| crystal | symmetry | method | low-frequency dielectric constant |
|---|---|---|---|
| Mg$_{3}$VS$_{4}$ | Pm-3m, no. 221 | ML-r2SCAN+rVV10, with HSE06's ε∞ | 11.4 |
| V3(PO4)2 | P4332 | ML-r2SCAN and HSE06 | 6.9 |
| BaSrSiF3(CN2) | R3c | ML-PBE0 | 9.2 |
| Ca3CdZnAs2S2 | P2/m | ML-r2SCAN and r2SCAN+rVV10 | 15.7 |
| C$_{6}$H$_{7}$ClO$_{4}$S | P2$_{1}$2$_{1}$2$_{1}$, no. 19 | ML-PBE0 | 3.76 |
| Sr$_{8}$Zn$_{8}$S$_{15}$ | P4/mmm, no. 123 | ML-r2SCAN0 | 13.1 |
| NiFe$_{2}$(PO$_{4}$)$_{2}$ | P2$_{1}$/c, no. 14 | ML-r2SCAN+U and HSE06 | 7.0 |
| BaSiAs2 | C2/c | ML-DFT (r2SCAN) | 18.0 |